Mg2WTeO8 [Pnc2] / ML-r²SCAN / estimated Eg 3.04 eV
amorphous Lu70Ti30 oxide / ML-r2SCAN with HSE06's shift (remark: a learned potential made the glass; this method failed a lab check) / estimated optical band gap Eg from the Tauc plot 4.43 eV